| Compound | Space group | Method | Predicted band-gap energy [eV] |
|---|---|---|---|
| CoPdRh2O6 | P-1 | ML-HSE06 | 1.11 |
| Ag2 Sr1 Te2 | P-3m1 | ML-HSE06 | 1.70 |
| Cd1 O6 Sn1 Te1 | P42nm | ML-DD-r2SCANH with spin-orbit coupling | 3.26 |
| Ba1 Be1 Mg3 O8 Pb3 | P1 | ML-evGW0 | 3.99 |